compound	space group	case	functional	remark	result
a-(ZrO2)0.93(Sc2O3)0.07	-	-	ML-r2SCAN+rVV10	a learned potential made the glass	density ρ 5.3 g/cm^3
SrTl3	#221	-	ML-r2SCAN meta-GGA	-	compression modulus 34 GPa
amorphous 30.4Al2O3·21.6Lu2O3·40HfO2·8Sc2O3	-	-	ML-r2SCAN+rVV10	a learned potential made the glass	formation energy E_f -3.6 eV/atom
zirconia with a crystalline CoBa overlayer, with 2 interfacial O atoms per nm²	-	-	ML-r2SCAN meta-GGA	a learned potential made the glass; this method failed a lab check	Φm,eff 3.4 eV
Y4CP	C2/c	-	ML-r2SCAN+rVV10, quasi-harmonic to first order	-	direction-averaged linear expansion coefficient αL(300 K) computed with the r2SCAN functional 9 ppm/°C
SrIrGa4	Cmcm	Ir and Ga on each other's sites, charge: 0	ML-r2SCAN meta-GGA	-	site-exchange energy for two neighboring atoms 1.2 eV
Hf2MoZn	#111	-	ML-r2SCAN meta-GGA	-	compression modulus 137 GPa
Ag2MgPd3Rh3Sm	#99	(001) slab	ML-RPBE	-	*CO adsorption energy ΔE from RPBE -0.7 eV